Surrogate-model predictions (not calculations).

Zn diffusion via vacancies in tetragonal Zn2TiO4 (ion charge: 2, path: the easiest) was studied in ML-r²SCAN on a learned potential's paths, where its migration barrier equals 0.23 eV.

A V_{Ru}^0 center in YRu2N2Zn in I4/mmm, #139 (Ru-rich conditions) was studied in ML-DFT (r2SCAN), where its formation energy equals 0.44 eV.

Within ML-DFT (r2SCAN), a-Si0.78B0.12Hf0.1O1.94 (remark: a learned potential made the glass) is found to have a static dielectric constant of 4.46.

Within an ML model of the study of adsorption in HSE06 (starting from r²SCAN's structures), the (11-1) facet of B2SeS2 in C2/c, #15 is found to have an adsorption energy of OH by HSE06 of 0.84 eV.

Within ML-r²SCAN+U, Ti8Fe3Bi6O30 in R-3m, #166 is found to have a mean electron effective mass of 9.7 electron masses.

Within ML-DFT (r2SCAN), a-Si0.53H0.47 (ρ = 2.102 g/cm³) (remark: a learned potential made the glass) is found to have a static dielectric constant of 11.3.

Within ML-DFT (r2SCAN), a-SiO2 with a CaCd overlayer (remark: a learned potential made the glass; this method failed a lab check) is found to have an effective work function of 3.05 eV.

Within ML-r²SCAN+rVV10, the (201) facet of SbSe in Pnma, #62 is found to have an ionization potential of 4.96 eV.

Within ML-DFT (r2SCAN), AlGeCN in Pmm2, #25 is found to have an estimated band gap of 1.41 eV.

Within ML-r²SCAN with hybrid band edges, the a-Tb2Ge2O7–GaN interface (remark: a learned potential made the glass; this method failed a lab check; 4f levels left out) is found to have an electron barrier of 1.36 eV.

Within ML-DFT (r2SCAN), the (101) facet of Hf2V2C3 in C2/m, #12 is found to have a work function of 3.79 eV.

The (021) facet of MgCd2Te3 in Cc, #9 (from the bulk band edges) was studied in ML-r²SCAN+rVV10, where its ionization potential equals 5.77 eV.

AlxGa1−xAs (x = 0.625)/Hg0.5625Cd0.4375S0.875Te0.125, (001) orientation, at the in-plane lattice constant of GaAs was studied in ML-HSE06 with spin–orbit coupling (remark: this method failed a lab check), where its hole barrier from the first layer into the second equals 0.18 eV.

Within ML-DFT (r2SCAN), Sr3In3Cd8 in Immm, #71 is found to have a resistivity at 300 K of 33.8 μΩ cm.

Sr8La12InAu3 in Cmmm, #65 was studied in ML-DFT (r2SCAN), where its plasma frequency equals 1.63 eV.

Within ML-r²SCAN with HSE06 band edges, YGa2 on F-terminated diamond(110) (remark: this method failed a lab check) is found to have an electron barrier of 0.64 eV.